Q: What does ML-HSE06 + SOC give for the Zn0.25Cd0.5Mg0.25Te–MgTe heterointerface, (001) orientation, at the in-plane lattice constant of CdTe (remark: this method failed a lab check)?
A: The conduction band offset of the second layer with respect to the first layer is 0.7 eV.

Task: estimate the ML-HSE06 + SOC result for In0.0625Al0.9375As0.6875Sb0.3125/Si0.84375Ge0.15625 on Si0.25Ge0.75(001) (remark: this method failed a lab check).
Answer: conduction band offset of the second layer with respect to the first layer -0.4 eV

Q: What does ML-HSE06 + SOC give for GaAs/In0.1875Al0.375Ga0.4375As on Al0.375Ga0.625As(001) (remark: this method failed a lab check)?
A: The conduction band offset of the second layer with respect to the first layer is 0.2 eV.

Q: What does ML-HSE06 + SOC give for In0.25Ga0.75As/Al0.25Ga0.75As on GaAs(110) (remark: this method failed a lab check)?
A: The conduction band offset of the second layer with respect to the first layer is 0.4 eV.

Task: estimate the ML-HSE06 + SOC result for the In0.125Al0.6875Ga0.1875N–InxAl1−xN (x = 0.0625) heterointerface, (0001) orientation, at the in-plane lattice constant of GaN (remark: this method failed a lab check).
Answer: conduction band offset of the second layer with respect to the first layer 0.6 eV

Q: What does ML-HSE06 + SOC give for CdSe0.1875Te0.8125/Hg0.375Cd0.625S0.25Te0.75 on CdTe(001) (remark: this method failed a lab check)?
A: The conduction band offset of the second layer with respect to the first layer is -0.5 eV.

Q: What does ML-HSE06 + SOC give for the GaAs1−xSbx (x = 0.75)–GaAs heterointerface, (001) orientation, at the in-plane lattice constant of GaAs (remark: this method failed a lab check)?
A: The conduction band offset of the second layer with respect to the first layer is -0.2 eV.

Q: What does ML-HSE06 + SOC give for the InxAl1−xP (x = 0.5)–ZnSe heterointerface, (110) orientation, at the in-plane lattice constant of GaAs (remark: this method failed a lab check)?
A: The conduction band offset of the second layer with respect to the first layer is -0.1 eV.

Task: estimate the ML-HSE06 + SOC result for the In0.25Al0.125Ga0.625N–InxAl1−xN (x = 0.0625) heterointerface, (10−10) orientation, at the in-plane lattice constant of GaN (remark: this method failed a lab check).
Answer: conduction band offset of the second layer with respect to the first layer 1.3 eV

Task: estimate the ML-HSE06 + SOC result for the ZnxCd1−xSe (x = 0.3125)–Al0.875Ga0.125As0.4375Sb0.5625 heterointerface, (001) orientation, at the in-plane lattice constant of InP (remark: this method failed a lab check).
Answer: conduction band offset of the second layer with respect to the first layer 1.0 eV

Task: estimate the ML-HSE06 + SOC result for the In0.625Al0.375As0.5Sb0.5–AlxGa1−xSb (x = 0.4375) heterointerface, (001) orientation, at the in-plane lattice constant of GaSb (remark: this method failed a lab check).
Answer: conduction band offset of the second layer with respect to the first layer 0.6 eV

Q: What does ML-HSE06 + SOC give for the AlxGa1−xAs (x = 0.5625)–In0.25Ga0.75As0.6875P0.3125 heterointerface, (110) orientation, at the in-plane lattice constant of GaAs (remark: this method failed a lab check)?
A: The conduction band offset of the second layer with respect to the first layer is -0.4 eV.

Task: estimate the ML-HSE06 + SOC result for the MgS–HgxMg1−xS (x = 0.5) heterointerface, (001) orientation, at the in-plane lattice constant of GaAs (remark: this method failed a lab check).
Answer: conduction band offset of the second layer with respect to the first layer -1.5 eV

Q: What does ML-HSE06 + SOC give for the In0.3125Al0.6875As0.6875P0.1875Sb0.125–InxAl1−xP (x = 0.8125) heterointerface, (001) orientation, at the in-plane lattice constant of InP (remark: this method failed a lab check)?
A: The conduction band offset of the second layer with respect to the first layer is -0.3 eV.

Task: estimate the ML-HSE06 + SOC result for the GaAs1−xSbx (x = 0.0625)–GaAs1−xPx (x = 0.1875) heterointerface, (001) orientation, at the in-plane lattice constant of GaAs (remark: this method failed a lab check).
Answer: conduction band offset of the second layer with respect to the first layer 0.2 eV

Task: estimate the ML-HSE06 + SOC result for the AlxGa1−xAs (x = 0.875)–Si1−xGex (x = 0.40625) heterointerface, (001) orientation, at the in-plane lattice constant of AlAs0.55Sb0.45 (remark: this method failed a lab check).
Answer: conduction band offset of the second layer with respect to the first layer -0.5 eV

Q: What does ML-HSE06 + SOC give for the AlSb–CdSe heterointerface, (001) orientation, at the in-plane lattice constant of InAs (remark: this method failed a lab check)?
A: The conduction band offset of the second layer with respect to the first layer is -1.3 eV.

Task: estimate the ML-HSE06 + SOC result for the InxGa1−xP (x = 0.1875)–Al0.9375Ga0.0625As0.3125P0.6875 heterointerface, (001) orientation, at the in-plane lattice constant of GaAs (remark: this method failed a lab check).
Answer: conduction band offset of the second layer with respect to the first layer -0.4 eV

Q: What does ML-HSE06 + SOC give for the InxGa1−xAs (x = 0.4375)–AlAs1−xPx (x = 0.1875) heterointerface, (001) orientation, at the in-plane lattice constant of InP (remark: this method failed a lab check)?
A: The conduction band offset of the second layer with respect to the first layer is 0.5 eV.

Task: estimate the ML-HSE06 + SOC result for the InP–InxAl1−xAs (x = 0.5) heterointerface, (110) orientation, at the in-plane lattice constant of GaSb (remark: this method failed a lab check).
Answer: conduction band offset of the second layer with respect to the first layer 0.2 eV

Task: estimate the ML-HSE06 + SOC result for MgS0.875Te0.125/InAs0.3125P0.6875 on Zn0.875Cd0.125Se(001) (remark: this method failed a lab check).
Answer: conduction band offset of the second layer with respect to the first layer -0.9 eV

Task: estimate the ML-HSE06 + SOC result for the AlxGa1−xSb (x = 0.875)–InxAl1−xAs (x = 0.75) heterointerface, (001) orientation, at the in-plane lattice constant of GaSb (remark: this method failed a lab check).
Answer: conduction band offset of the second layer with respect to the first layer -1.1 eV

Q: What does ML-HSE06 + SOC give for the In0.6875Al0.3125As0.1875P0.8125–GaAs1−xPx (x = 0.1875) heterointerface, (001) orientation, at the in-plane lattice constant of GaAs (remark: this method failed a lab check)?
A: The conduction band offset of the second layer with respect to the first layer is -0.1 eV.

Task: estimate the ML-HSE06 + SOC result for the AlxGa1−xAs (x = 0.4375)–InxAl1−xAs (x = 0.3125) heterointerface, (001) orientation, at the in-plane lattice constant of Si0.5Ge0.5 (remark: this method failed a lab check).
Answer: conduction band offset of the second layer with respect to the first layer -0.2 eV

Q: What does ML-HSE06 + SOC give for the Zn0.75Mg0.25S0.625Se0.375–ZnSe heterointerface, (001) orientation, at the in-plane lattice constant of GaAs (remark: this method failed a lab check)?
A: The conduction band offset of the second layer with respect to the first layer is -0.1 eV.

Task: estimate the ML-HSE06 + SOC result for InP/In0.1875Ga0.8125Sb on InP(001) (remark: this method failed a lab check).
Answer: conduction band offset of the second layer with respect to the first layer 0.4 eV

Task: estimate the ML-HSE06 + SOC result for Cd0.6875Mg0.3125S/Ge on GaAs(110) (remark: this method failed a lab check).
Answer: conduction band offset of the second layer with respect to the first layer 0.2 eV

Task: estimate the ML-HSE06 + SOC result for GaP0.5625Sb0.4375/In0.5625Al0.3125Ga0.125P on InAs(001) (remark: this method failed a lab check).
Answer: conduction band offset of the second layer with respect to the first layer 0.2 eV

Task: estimate the ML-HSE06 + SOC result for In0.1875Al0.8125As/AlAs on GaAs(110) (remark: this method failed a lab check).
Answer: conduction band offset of the second layer with respect to the first layer 0.0 eV

Task: estimate the ML-HSE06 + SOC result for the ZnxCd1−xSe (x = 0.5625)–MgS1−xSex (x = 0.625) heterointerface, (001) orientation, at the in-plane lattice constant of GaSb (remark: this method failed a lab check).
Answer: conduction band offset of the second layer with respect to the first layer 1.0 eV

Q: What does ML-HSE06 + SOC give for the ZnSe1−xTex (x = 0.125)–Cd0.25Mg0.75S0.4375Se0.5625 heterointerface, (001) orientation, at the in-plane lattice constant of Zn0.3125Cd0.6875Se (remark: this method failed a lab check)?
A: The conduction band offset of the second layer with respect to the first layer is 0.2 eV.

Task: estimate the ML-HSE06 + SOC result for the GaAs–Al0.0625Ga0.9375P0.6875Sb0.3125 heterointerface, (001) orientation, at the in-plane lattice constant of In0.5625Al0.4375P (remark: this method failed a lab check).
Answer: conduction band offset of the second layer with respect to the first layer 0.3 eV